Estimates, from a fitted model

For each compound: ML-estimated refractive index; ML-estimated thermal conductivity [W/(cm K)]
PbAl3IF10 1.52 0.016
MgSeO5H2 1.60 0.027
Na2Mn2S3O12 1.56 0.020
ammonium hexachloropalladate(IV) 1.77 0.016
NaC10N0.99Al0.01Cl14 1.77 0.014
NaAlH2RuO5 1.98 0.035
SbF5 1.38 0.026
Hf2Sr5H6I6O27 1.85 0.009
SrLiKO2 1.73 0.024
Rb2Mo2H2RuO10 1.84 0.012
Rb3Sb1.8Bi0.2Cl9 (No. 164) 1.91 0.0042
SrBiO5P 1.90 0.016
Cr3Cu2Cs2S12 2.74 0.011
Ga6Al2Si2SeN10 2.22 0.08
Cr3Ca2Cs2O12 (No. 198) 1.82 0.017
SiPb2Br2O3 2.10 0.009